At the ML-r2SCAN with HSE06's shift level, amorphous Al50Si28Ta22 oxide (remark: a learned potential made the glass; this method failed a lab check) shows a predicted optical band gap (Tauc) of 5.14 eV.
At the ML-r2SCAN+rVV10 level, PdSe<sub>2</sub> monolayer/PdBi<sub>2</sub> shows an unrelaxed work of separation W<sub>sep</sub> of 0.44 J m-2.
At the ML-r2SCAN+rVV10 level, CdAl<sub>2</sub>S<sub>4</sub> in Pc (remark: without LO-TO splitting) shows a highest Γ-point phonon frequency of 488 cm⁻¹.
At the ML model of a learned potential level, amorphous Si58Sr30Y12 oxynitride with 36% N shows a ρ of 3.64 g/cm^3.
According to ML-r2SCAN with HSE06 band edges, a vacancy on the Cu sublattice (V<sub>Cu</sub>) in Cu<sub>2</sub>MgZrSe<sub>2</sub>S<sub>2</sub> in C2 (in the growth that favours it most) (remark: further charges may be stable) has an E<sub>form</sub> (E<sub>F</sub> at midgap) of 0.16 eV.
At the ML-r2SCAN+rVV10 level, the tetragonal Ca<sub>3</sub>BN<sub>3</sub>(110)/trigonal Sm<sub>2</sub>O<sub>2</sub>S(0001) interface (remark: this method failed a lab check) shows a work of separation (WoS) of 1.14 J m-2.
According to ML-r²SCAN, the (110) surface of Ga4CO4 in Cmc21 (from the bulk band edges) has an ionisation energy of 6.85 eV.
At the ML-r²SCAN level, amorphous Si77Sc23 oxynitride with 29% N (remark: a learned potential made the glass) shows a formation energy per atom (ΔE<sub>f</sub>) of -2.46 eV/atom.
At the ML-r2SCAN+rVV10 level, the orthorhombic Pd<sub>7</sub>Se<sub>4</sub>(010)/tetragonal Ba<sub>2</sub>ZnN<sub>2</sub>(001) interface (remark: this method failed a lab check) shows a work of separation (WoS) of 1.57 J m-2.
At the ML-HSE06+D3 level, AlInFeS4 in P222 shows a predicted band gap E<sub>g</sub> of 2.53 eV.
At the ML-HSE06 level, FeSc<sub>2</sub>AlTe<sub>6</sub> in R3 shows a ΔH<sub>f</sub> of -0.82 eV/atom.
At the ML-r²SCAN level, Sr<sub>2</sub>ScSbO<sub>6</sub>(010) in P2<sub>1</sub>/c (from the bulk band edges) shows an ionisation energy of 6.84 eV.
According to ML-r²SCAN, Rh<sub>2</sub>Ge in Pnma has an electrical resistivity at 300 K of 60 uOhm cm.
According to ML-r2SCAN+rVV10, Pnma BaCu2S2(101) on R-3m SnSb2Te4(0001) (remark: this method failed a lab check) has a work of separation (WoS) of 0.50 J m-2.
According to ML-r2SCAN+rVV10, Zn<sub>3</sub>Sb<sub>2</sub>P<sub>4</sub> in P-1 (temperature: 300) has an average lattice thermal conductivity κ<sub>L</sub> at 300 K without isotope scattering (Boltzmann transport equation, r2SCAN) of 4.7 W/(m·K).
At the ML-r²SCAN level, La<sub>6</sub>Zr<sub>2</sub>Ge<sub>2</sub>As<sub>2</sub>Se<sub>9</sub>(001) in Immm shows a surface formation energy of 0.43 J m-2.